formula & functional & remark & work of adhesion [J m⁻²] \\
\hline
bilayer VO2Br & ML-r²SCAN+rVV10 & this method failed a lab check & 0.244 \\
NbReSe$_4$ bilayer & ML-r²SCAN+rVV10 & this method failed a lab check & 0.354 \\
NbO$_2$Se$_2$ bilayer & ML-r²SCAN+rVV10 & this method failed a lab check & 0.321 \\
RuOCl$_2$ bilayer & ML-r²SCAN+rVV10 & this method failed a lab check & 0.270 \\
TaSe$_2$I$_2$ bilayer & ML-r²SCAN+rVV10 & this method failed a lab check & 0.233 \\
CrPS$_4$ bilayer & ML-r²SCAN+rVV10 & this method failed a lab check & 0.254 \\
InCuP$_2$S$_6$ bilayer & ML-r²SCAN+rVV10 & this method failed a lab check & 0.266 \\
TaNiTe$_3$ bilayer & ML-r²SCAN+rVV10 & this method failed a lab check & 0.351 \\
MoO$_3$ bilayer & ML-r²SCAN+rVV10 & this method failed a lab check & 0.381 \\
WAg$_2$Se$_4$ bilayer & ML-r²SCAN+rVV10 & this method failed a lab check & 0.280 \\
PbAl$_2$Te$_4$ bilayer & ML-r²SCAN+rVV10 & this method failed a lab check & 0.255 \\
Au$_2$S$_3$O$_{10}$ bilayer & ML-r²SCAN+rVV10 & this method failed a lab check & 0.254 \\
bilayer ZnI2O6 & ML-r²SCAN+rVV10 & this method failed a lab check & 0.779 \\
Bi$_2$Se$_2$Te bilayer & ML-r²SCAN+rVV10 & this method failed a lab check & 0.292 \\
TiVSe$_4$ bilayer & ML-r²SCAN+rVV10 & this method failed a lab check & 0.349 \\
MoO$_2$Cl$_2$ bilayer & ML-r²SCAN+rVV10 & this method failed a lab check & 0.199 \\
CrAgP$_2$Se$_6$ bilayer & ML-r²SCAN+rVV10 & this method failed a lab check & 0.262 \\
Na$_2$MgSi$_2$O$_6$(H$_2$O)$_2$ bilayer & ML-r²SCAN+rVV10 & this method failed a lab check & 0.413 \\
bilayer NbTaSe4 & ML-r²SCAN+rVV10 & this method failed a lab check & 0.366 \\
MnBr$_2$ bilayer & ML-r²SCAN+rVV10 & this method failed a lab check & 0.195 \\
bilayer Ca2N & ML-r²SCAN+rVV10 & this method failed a lab check & 0.504 \\
bilayer CrI3 & ML-r²SCAN+rVV10 & this method failed a lab check & 0.212 \\
CuC$_3$NH$_4$I bilayer & ML-r²SCAN+rVV10 & this method failed a lab check & 0.224 \\